Calculated results with some random noise added

hexagonal La2O3, nitrogen–strontium defect pair (N_{O}–Sr_{La}) by approximate HSE06 (remark: N_O–Sr_La(+6) may not be converged; the host may rearrange around N_O–Sr_La(+4); N_O–Sr_La(+4) may not be converged) -> transition level above valence band (+6/+4) 1.16 eV
ferroelectric orthorhombic HfO2, hydrogen–oxygen defect pair (H_{i}–O_{i}) by approximate HSE06 -> transition level above valence band (+2/+1) 0.4 eV
baddeleyite (O2Zr), fluorine–lanthanum defect pair (F_{O}–La_{Zr}) by approximate HSE06 -> transition level above valence band (+1/0) 0.46 eV
HfO4Zr [Pc], nitrogen–vacancy defect pair (N_{O}–V_{O}), alloy in an ordered configuration by approximate HSE06 (remark: a level of N_O–v_O may be missing) -> transition level above valence band (-2/-3) 4.99 eV
alpha-quartz O2Si, phosphorus–oxygen defect pair (P_{Si}–O_{i}) by approximate HSE06 (remark: the host may rearrange around P_Si–O_i(-3); P_Si–O_i(-3) may not be converged; at or just beyond a band edge in HSE06) -> transition level above valence band (-1/-3) 7.62 eV
quartz-type GeO2, hafnium–vacancy defect pair (Hf_{Ge}–V_{Ge}) by approximate HSE06 (remark: the host may rearrange around Hf_Ge–v_Ge(+2); the host may rearrange around Hf_Ge–v_Ge(+1); a lower state of Hf_Ge–v_Ge(+2) may be missing) -> transition level above valence band (+2/+1) -0.19 eV
cubic InP [F-43m], carbon–zinc defect pair (C_{P}–Zn_{In}) by approximate HSE06 (remark: C_P–Zn_In(+2) can rearrange into a lower defect; the host may rearrange around C_P–Zn_In(+2)) -> transition level above valence band (+2/-1) -0.27 eV
hexagonal BN, carbon–vacancy defect pair (C_{N}–V_{B}) by approximate HSE06 (remark: C_N–v_B can rearrange into a lower defect) -> transition level above valence band (-1/-2) 3.6 eV
α-Al2O3 [R-3c], germanium–vacancy defect pair (Ge_{Al}–V_{O}) by approximate HSE06 (remark: Ge_Al–v_O can rearrange into a lower defect) -> transition level above valence band (-1/-2) 6.47 eV
4H-CSi, arsenic–silicon defect pair (As_{Si}–Si_{C}) by approximate HSE06 (remark: As_Si–Si_C(+1) can rearrange into a lower defect; As_Si–Si_C can rearrange into a lower defect) -> transition level above valence band (+1/-1) 2.82 eV
beta-Ga2O3 [C2/m], Be on Ga's site next to Mg on Ga's site by approximate HSE06 (remark: the host may rearrange around Be_Ga–Mg_Ga(+1)) -> transition level above valence band (+1/0) 0.75 eV
wurtzite AlN [P63mc], sulfur–sulfur defect pair (S_{N}–S_{N}) by approximate HSE06 (remark: at or just beyond a band edge in HSE06) -> transition level above valence band (-1/-2) 5.54 eV